# Surrogate-model predictions for possibly hypothetical materials

rhombohedral SrCr6Te8 (R-3); ML-r²SCAN (remark: probably metallic, and in good metals electrons carry most of the heat); minimum lattice thermal conductivity: 0.416 W/mK